* C20H10O18Sm2 (space group P-1): ML-r2SCAN+rVV10 compression modulus 42 GPa
* SnCdSrSe4 (space group Fdd2): ML-DFT-r2SCAN compression modulus 31 GPa